# Approximate values from a learned model for real and hypothetical materials (not first-principles results)

ML-r2SCAN+U predicts that Np2InWSe12 (I4mm) (remark: without LO-TO splitting) has a top zone-centre optical mode of 269 cm-1.

ML-DFT-r2SCAN gives Pd4Zn3In (P-3m1) a ΔEf of -0.53 eV atom⁻¹.

ML-DFT-r2SCAN predicts that Sn4MnGa2S6F4 (Cmce) has a modulus of elasticity in shear of 15.9 GPa.

ML-DFT-r2SCAN gives a (102)-oriented CaZn2N3 surface (Pnma) a surface energy σ of 0.84 J/m2.

ML-DFT-r2SCAN predicts that YAl3H12 (R-3m) has a CBM effective mass of 0.73 mₑ.

ML-DFT-r2SCAN gives Ti2SbN (P4/mmm) a Drude plasma energy ħΩ_p of 5.04 eV.

ML-r2SCAN+rVV10 predicts that Cs4PdP2Se8 (P-1) has a ΔEf of -0.89 eV atom⁻¹.

ML-r2SCAN+rVV10 with HSE06 band edges predicts that cubic ZrC(100) on an orthorhombic LaAsTe(101) substrate (remark: this method failed a lab check) has an n-type SBH of 0.22 eV.

ML-DFT-r2SCAN predicts that a (11-20)-oriented Ti3Mn2Ir surface (P3m1) has a surface energy σ of 2.13 J/m2.

ML-DFT-r2SCAN predicts that Ta12.8Hf9.6Al4.8Ti4.8O68 glass (remark: a learned potential made the glass) has a static dielectric constant of 17.7.

ML-DD-r2SCANH with spin-orbit coupling gives Mn4Tc6PdO22 (C2/c) an estimated E_gap of 1.29 eV.

ML-DFT-r2SCAN gives Sm2NiB4AuN4 (Cmmm) an electrical resistivity at 300 K of 32.2 μΩ-cm.